Output of a DFT surrogate for possibly hypothetical materials (not first-principles results)

ML-r2SCAN+rVV10 run on monoclinic Pa₂GeO₆ [P2₁/m], (001) surface finished: VBM depth below vacuum = 6.30 eV
ML-DFT-r2SCAN run on NdErB2N4 [R32], (0001) surface (remark: 4f levels left out) finished: VBM depth below vacuum = 3.19 eV
ML-vdW-DF3-opt2 run on orthorhombic Na₃RhH₆ [Pnma], (012) surface finished: VBM depth below vacuum = 4.52 eV
ML-DFT-r2SCAN run on monoclinic CeAg₂O₃ [C2/m], (001) surface finished: VBM depth below vacuum = 5.28 eV
ML-r2SCAN+rVV10 run on cubic lithium fluoride (LiF) [Pm3̄m], (110) surface finished: VBM depth below vacuum = 7.96 eV
ML-DFT-r2SCAN run on tetragonal CaZrN₂ [I4₁/amd], (001) surface finished: VBM depth below vacuum = 3.38 eV
ML-DFT-r2SCAN run on monoclinic C₂H₅N₃S₂ [P2₁], (101̄) surface finished: VBM depth below vacuum = 5.42 eV
ML-r2SCAN+U run on trigonal Cs₄FeRuO₆ [P3₂], (202̄1) surface finished: VBM depth below vacuum = 2.39 eV
ML-DFT-r2SCAN run on NiAl2O4 [P-1], (10-1) surface finished: VBM depth below vacuum = 5.33 eV
ML-r2SCAN+rVV10 run on orthorhombic Cd₄SeTe₃ [Pmn2₁], (230) surface finished: VBM depth below vacuum = 5.64 eV
ML-DFT-r2SCAN run on orthorhombic SrCa(CO₃)₂ [Pmc2₁], (010) surface finished: VBM depth below vacuum = 5.95 eV
ML-r2SCAN+rVV10 run on orthorhombic Li₂Si₂Se₅ [Cmcm], (111) surface finished: VBM depth below vacuum = 5.80 eV
ML-r2SCAN+U run on orthorhombic potassium metavanadate (KVO₃) [Pbcm], (120) surface finished: VBM depth below vacuum = 7.30 eV
ML-r2SCAN+rVV10 run on NaBa2SbO [P4/mmm], (101) surface finished: VBM depth below vacuum = 2.24 eV
ML-r2SCAN+rVV10 run on Rb7K5O6 [Amm2], (001) surface finished: VBM depth below vacuum = 1.40 eV
ML-DFT-r2SCAN run on monoclinic FrBi₅Te₈ [C2/m], (110) surface finished: VBM depth below vacuum = 4.64 eV